# Values estimated by a neural network for possibly hypothetical materials (not simulated directly)

Formula, Space group, Method, Remark, Result
Sn2Cd2BaGeO9, "Cmc2_1, orthorhombic", ML-r²SCAN, -, hole effective mass m_h* 4.5 m_e
Pd5Sn3CuLa3, "P6_3/mmc, hexagonal", ML-r²SCAN, -, plasma frequency ω_p 3.65 eV
TaAgBa3O6, "R-3c, rhombohedral", ML-r²SCAN, without LO-TO splitting, maximum zone-center phonon frequency (no LO-TO splitting) 701 cm⁻¹
Si0.49La0.46Y0.05O1.291N0.303 glass, -, ML-r2SCAN with HSE06's shift, a learned potential made the glass; this method failed a lab check, estimated Tauc gap 4.64 eV
Lu2RuCu3Si4, P-4m2, ML-r²SCAN, -, plasma frequency ω_p 4.18 eV
MgBa2LaC, "P4/mmm, tetragonal", ML-r²SCAN, -, estimated E_gap 0.00 eV
GaInMgSe4, "I-4, tetragonal", ML-r2SCAN and r2SCAN+rVV10, -, total (electronic + ionic) dielectric constant 8.8
orthorhombic YCuS2(100)/tetragonal BaTe2(101), -, ML-r2SCAN+rVV10 with HSE06 band edges, -, VBO (film relative to the substrate) -1.02 eV